Estimates, from a fitted model

# ML-estimated fundamental band gap [eV]; ML-estimated Hill shear modulus [GPa]; ML-estimated modulus of elasticity [GPa]; ML-estimated enthalpy of formation ΔH_f [eV/atom]; ML-estimated highest zone-center phonon frequency [wavenumbers]
RbLiTeO4: 3.86, 20.7, 53, -1.73, 820
Sr2SiTe2Se2 [P2_1/m, no. 11]: 1.89, 16.4, 41.3, -1.39, 423
NdMn3VTeO10: 2.13, 45.7, 118, -2.31, 815
ErPt0.048Ni0.912Sb: 0.14, 59, 145, -0.96, 192
Hg0.06Pb0.94Se: 0.22, 25.5, 65, -0.48, 48.8
Zn2In1.8Cr0.2S5: 2.66, 23.0, 61, -0.82, 393
Sr4Bi3S7.6Se0.4Cl: 1.33, 24.4, 60, -1.44, 300
Cs2Pb0.05Sn1.95Br3Cl3: 2.14, 8.8, 23.1, -1.50, 134